ML estimates (not first-principles results).

ML-r2SCAN+rVV10 with HSE06 band edges run on CaAs (space group P-62m), Se on As's site (remark: further charges may be stable) finished: transition level above valence band (+1/0) = 0.07 eV
ML-r2SCAN with HSE06 band edges run on OSZn₂ (space group No. 160), Oᵢ center (remark: further charges may be stable) finished: transition level above valence band (+1/0) = 0.51 eV
ML-HSE06 run on Ba₃Ca₂Ga₂O₁₀ (barium calcium gallium oxide) (space group No. 160), Baᵢ center (remark: further charges may be stable) finished: transition level above valence band (+1/0) = 3.38 eV
ML-DD-RSH-CAM run on BiBrO₂Sr (space group No. 63), vanadium replacing bismuth (remark: further charges may be stable) finished: transition level above valence band (+1/0) = 1.91 eV
ML-r2SCAN with HSE06 band edges run on BaSr₃O₄ (barium strontium oxide) (space group No. 65), F_{O} center (remark: further charges may be stable) finished: transition level above valence band (+1/0) = 4.18 eV
ML-r2SCAN with HSE06 band edges run on InGaO3 (space group R-3), Sc on In's site (remark: further charges may be stable) finished: transition level above valence band (+1/0) = 0.58 eV
ML-PBE0 run on Al₂O₃ (aluminum oxide) (space group No. 167), Ca_{Al} center (remark: further charges may be stable) finished: transition level above valence band (+1/0) = 0.81 eV
ML-r2SCAN with HSE06 band edges run on SrCu₂S₂ (strontium copper sulfide) (space group No. 71), V_{S} center (remark: further charges may be stable) finished: transition level above valence band (+1/0) = 0.62 eV
ML-HSE06 run on Cd₃ZnSe₄ (cadmium zinc selenide) (space group No. 215), Al_{Zn} center (remark: further charges may be stable) finished: transition level above valence band (+1/0) = 1.69 eV
ML-r2SCAN with HSE06 band edges run on ErFMoO₄ (space group No. 14), Zr_{Er} center (remark: further charges may be stable; 4f levels left out) finished: transition level above valence band (+1/0) = 3.98 eV
ML-r2SCAN+rVV10 with HSE06 band edges run on MgZnSn₂As₄ (magnesium zinc tin arsenide) (space group No. 82), Cr_{Sn} center (remark: further charges may be stable) finished: transition level above valence band (+1/0) = 0.05 eV
ML-HSE06 run on As₂O₄Zn (space group No. 14), Al_{Zn} center (remark: further charges may be stable) finished: transition level above valence band (+1/0) = 3.76 eV